# Properties predicted by machine learning for known or invented materials (not first-principles results)

At the ML-r²SCAN+rVV10 level, non-crystalline 67.8SiO2·10.2K2O·19.2MgO·2.8Li2O (remark: a learned potential made the glass) shows a density of 2.34 g/cm³. At the ML-r²SCAN with HSE06 band edges level, Cl vacancy in TmWO4Cl (space group C2/m) (in the growth that favours it most) (remark: further charges may be stable) shows a formation energy with Fermi level in mid gap of 0.11 eV.